{"formula": "BaZrO₃/LaAl₀.₅Y₀.₅O₃ interface, (001) orientation, at the in-plane lattice constant of LaAl₀.₅Y₀.₅O₃", "xc": "an ML model of a dielectric-dependent hybrid + spin-orbit coupling", "remark": "this method failed a lab check", "hole barrier from the first layer into the second [eV]": -0.30}
{"formula": "NaNb₀.₂₅Sb₀.₇₅O₃/BaSnO₃ interface, (001) orientation, at the in-plane lattice constant of SrTiO₃", "xc": "an ML model of a dielectric-dependent hybrid + spin-orbit coupling", "remark": "this method failed a lab check", "hole barrier from the first layer into the second [eV]": -0.09}
{"formula": "SrHf₀.₂₅Ge₀.₇₅O₃/AlLuO₃ interface, (001) orientation, at the in-plane lattice constant of GdScO₃", "xc": "an ML model of a dielectric-dependent hybrid + spin-orbit coupling", "remark": "this method failed a lab check", "hole barrier from the first layer into the second [eV]": -0.20}
{"formula": "Ba₀.₅Pb₀.₅ZrO₃/Ba₀.₅Pb₀.₅TiO₃ interface, (001) orientation, at the in-plane lattice constant of BaSnO₃", "xc": "an ML model of a dielectric-dependent hybrid + spin-orbit coupling", "remark": "this method failed a lab check", "hole barrier from the first layer into the second [eV]": -0.12}
{"formula": "β-Al₁.₂₅Ga₀.₇₅O₃/β-Al₀.₇₅In₀.₂₅GaO₃ interface, (2̄01) orientation, at the in-plane lattice constant of β-Ga₂O₃", "xc": "an ML model of a dielectric-dependent hybrid + spin-orbit coupling", "remark": "this method failed a lab check", "hole barrier from the first layer into the second [eV]": -0.33}
{"formula": "Ba₀.₅Ca₀.₅Zr₀.₇₅Sn₀.₂₅O₃/LaGa₀.₂₅Sc₀.₇₅O₃ interface, (001) orientation, at the in-plane lattice constant of LaAl₀.₂₅Sc₀.₇₅O₃", "xc": "an ML model of a dielectric-dependent hybrid + spin-orbit coupling", "remark": "this method failed a lab check", "hole barrier from the first layer into the second [eV]": -0.64}
{"formula": "β-Ga₂O₃/β-Al₀.₂₅Ga₁.₇₅O₃ interface, (001) orientation, at the in-plane lattice constant of β-Al₀.₅Ga₁.₅O₃", "xc": "an ML model of a dielectric-dependent hybrid + spin-orbit coupling", "remark": "this method failed a lab check", "hole barrier from the first layer into the second [eV]": 0.00}
{"formula": "SrGeO₃/LaAl₀.₂₅Ga₀.₇₅O₃ interface, (001) orientation, at the in-plane lattice constant of K₀.₅Ag₀.₅Ta₀.₇₅Sb₀.₂₅O₃", "xc": "an ML model of a dielectric-dependent hybrid + spin-orbit coupling", "remark": "this method failed a lab check", "hole barrier from the first layer into the second [eV]": 0.07}
{"formula": "β-AlIn₀.₅Ga₀.₅O₃/β-AlGaO₃ interface, (010) orientation, at the in-plane lattice constant of β-Al₀.₇₅In₀.₂₅GaO₃", "xc": "an ML model of a dielectric-dependent hybrid + spin-orbit coupling", "remark": "this method failed a lab check", "hole barrier from the first layer into the second [eV]": -0.04}
{"formula": "β-Al₀.₅In₀.₅GaO₃/β-Al₀.₇₅In₀.₂₅GaO₃ interface, (010) orientation, at the in-plane lattice constant of β-Al₀.₅In₀.₂₅Ga₁.₂₅O₃", "xc": "an ML model of a dielectric-dependent hybrid + spin-orbit coupling", "remark": "this method failed a lab check", "hole barrier from the first layer into the second [eV]": 0.19}
{"formula": "K0.5Ag0.5SbO3/SrZrO3 on Ba0.5Pb0.5SnO3(001)", "xc": "an ML model of a dielectric-dependent hybrid + spin-orbit coupling", "remark": "this method failed a lab check", "hole barrier from the first layer into the second [eV]": 0.83}
{"formula": "PbZr₀.₂₅Ge₀.₇₅O₃/KTa₀.₅Nb₀.₅O₃ interface, (001) orientation, at the in-plane lattice constant of CaHfO₃", "xc": "an ML model of a dielectric-dependent hybrid + spin-orbit coupling", "remark": "this method failed a lab check", "hole barrier from the first layer into the second [eV]": 0.71}
{"formula": "β-Al1.5Ga0.5O3/β-Al1.5In0.5O3 on β-Ga2O3(010)", "xc": "an ML model of a dielectric-dependent hybrid + spin-orbit coupling", "remark": "this method failed a lab check", "hole barrier from the first layer into the second [eV]": 0.12}
{"formula": "La₀.₅Bi₀.₅LuO₃/Sr₀.₅Pb₀.₅SnO₃ interface, (001) orientation, at the in-plane lattice constant of PrScO₃", "xc": "an ML model of a dielectric-dependent hybrid + spin-orbit coupling", "remark": "this method failed a lab check", "hole barrier from the first layer into the second [eV]": 0.60}
{"formula": "Y0.5Bi0.5ScO3/Ba0.5Pb0.5TiO3 on Ba0.5Sr0.5Zr0.25Ge0.75O3(001)", "xc": "an ML model of a dielectric-dependent hybrid + spin-orbit coupling", "remark": "this method failed a lab check", "hole barrier from the first layer into the second [eV]": 0.14}
{"formula": "Sr₀.₅Pb₀.₅TiO₃/SrGeO₃ interface, (001) orientation, at the in-plane lattice constant of PrScO₃", "xc": "an ML model of a dielectric-dependent hybrid + spin-orbit coupling", "remark": "this method failed a lab check", "hole barrier from the first layer into the second [eV]": 0.75}
{"formula": "PbZrO₃/Sr₀.₅Pb₀.₅HfO₃ interface, (001) orientation, at the in-plane lattice constant of LaScO₃", "xc": "an ML model of a dielectric-dependent hybrid + spin-orbit coupling", "remark": "this method failed a lab check", "hole barrier from the first layer into the second [eV]": 0.04}
{"formula": "Y₀.₅Bi₀.₅ScO₃/Ba₀.₅Pb₀.₅HfO₃ interface, (001) orientation, at the in-plane lattice constant of NdScO₃", "xc": "an ML model of a dielectric-dependent hybrid + spin-orbit coupling", "remark": "this method failed a lab check", "hole barrier from the first layer into the second [eV]": 0.40}
{"formula": "La₀.₅Y₀.₅In₀.₂₅Ga₀.₇₅O₃/KTa₀.₇₅Nb₀.₂₅O₃ interface, (001) orientation, at the in-plane lattice constant of YScO₃", "xc": "an ML model of a dielectric-dependent hybrid + spin-orbit coupling", "remark": "this method failed a lab check", "hole barrier from the first layer into the second [eV]": -0.03}
{"formula": "LaInO₃/YLuO₃ interface, (001) orientation, at the in-plane lattice constant of YLuO₃", "xc": "an ML model of a dielectric-dependent hybrid + spin-orbit coupling", "remark": "this method failed a lab check", "hole barrier from the first layer into the second [eV]": -0.23}
{"formula": "β-Al0.5In0.25Ga1.25O3/β-Al1.25In0.25Ga0.5O3 on β-In0.25Ga1.75O3(−201)", "xc": "an ML model of a dielectric-dependent hybrid + spin-orbit coupling", "remark": "this method failed a lab check", "hole barrier from the first layer into the second [eV]": 0.28}
{"formula": "K0.5Ag0.5TaO3/Ba0.5Pb0.5TiO3 on BaTiO3(001)", "xc": "an ML model of a dielectric-dependent hybrid + spin-orbit coupling", "remark": "this method failed a lab check", "hole barrier from the first layer into the second [eV]": -0.71}
{"formula": "β-Al₁.₂₅Ga₀.₇₅O₃/β-Al₀.₇₅Ga₁.₂₅O₃ interface, (2̄01) orientation, at the in-plane lattice constant of β-Al₀.₅In₀.₂₅Ga₁.₂₅O₃", "xc": "an ML model of a dielectric-dependent hybrid + spin-orbit coupling", "remark": "this method failed a lab check", "hole barrier from the first layer into the second [eV]": -0.17}
{"formula": "β-Al₀.₅Ga₁.₅O₃/β-Al₁.₅In₀.₅O₃ interface, (010) orientation, at the in-plane lattice constant of β-Al₀.₇₅Ga₁.₂₅O₃", "xc": "an ML model of a dielectric-dependent hybrid + spin-orbit coupling", "remark": "this method failed a lab check", "hole barrier from the first layer into the second [eV]": 0.30}